Estimated by a model fitted to DFT

compound & symmetry & case & method & remark & result \\
\hline
rutile titanium dioxide & - & interstitial F atom complexed with an interstitial Cr atom & ML-HSE & shallow levels aren't counted & charge-state transition level (+2/+1) referenced to the VBM 1.7 eV \\
beta-gallium oxide & C2/m & Mo substitutional on Ga complexed with a Cl substitutional on O & ML-predicted HSE & - & binding energy of the complex (energy released on pairing) for Fermi level at the host's own trapped hole's level -1.36 eV \\
diamond (carbon) & - & interstitial Li atom complexed with a Sn substitutional & estimated HSE & shallow levels aren't counted & charge-state transition level (+1/0) referenced to the VBM 3.89 eV \\
ZrSiO4 & I41/amd & Ag on Si's site next to S on O's site & ML-estimated HSE & - & binding energy of the complex (energy released on pairing) for $\mathrm{Ag_{Si}}^{×}$ + $\mathrm{S_{O}}^{••••}$ ⇌ ($\mathrm{Ag_{Si}}$–$\mathrm{S_{O}}$)$^{••••}$ 5 eV \\
zinc-blende gallium phosphide & F$\bar{4}$3m & vacancy-assisted diffusion of substitutional C on P sites, q=0 & ML-predicted r²SCAN & - & migration barrier 2.67 eV \\
ZnO & P63mc & Co migration by the interstitial mechanism, wurtzite, charge +1 & ML-predicted r²SCAN & - & migration barrier 0.74 eV \\
diamond-cubic Ge & Fd-3m & S on Ge's site next to interstitial N & ML-estimated HSE & shallow levels aren't counted & charge-state transition level (+1/0) referenced to the VBM 0.54 eV \\
4H-SiC & P63mc & Cl on C's site next to interstitial Co & ML-HSE & shallow levels aren't counted & charge-state transition level (+4/+3) referenced to the VBM 0.78 eV \\
zinc-blende cadmium telluride & F$\bar{4}$3m & interstitial K atom complexed with an In substitutional on Cd & estimated HSE & - & binding energy of the complex (energy released on pairing) for neutral pair from neutral constituents -0.27 eV \\
monoclinic zirconia & - & Zn substitutional on Zr complexed with a S substitutional on O & surrogate HSE & - & binding energy of the complex (energy released on pairing) for Fermi energy at the conduction band edge 1.09 eV \\
2H-tungsten diselenide & P6$_3$/mmc & W-site vacancy complexed with a F substitutional on Se & ML-predicted HSE & shallow levels aren't counted & charge-state transition level (0/-1) referenced to the VBM 0.46 eV \\
zinc-blende SiGe & F$\bar{4}$3m & Y substitutional on Ge complexed with a C substitutional on Si, compositionally ordered alloy & ML-predicted HSE & - & binding energy of the complex (energy released on pairing) for $\mathrm{C_{Si}}^{×}$ + $\mathrm{Y_{Ge}}$′ ⇌ ($\mathrm{C_{Si}}$–$\mathrm{Y_{Ge}}$)′ 0.87 eV \\